These calculated values have been blurred a little, so none is exact

Calculations on an Y–B defect pair (Y_Al–B_Al) in w-aluminum nitride with approximate DFT-HSE06 yield a (+/0) level relative to the valence band maximum of 0.58 eV.